| crystal | symmetry | case | theory | H adsorption energy (r2SCAN) [eV] |
|---|---|---|---|---|
| BaHfS3 | Pnma | (101) surface | ML-r²SCAN | 0.5 |